formula  theory  remark  E$_{form}$ [eV atom⁻¹]
glassy In-Hf-Ga-Sn-O (cation ratio In:Hf:Ga:Sn = 41:31:18:10)  ML-r2SCAN+rVV10  a learned potential made the glass  -2.45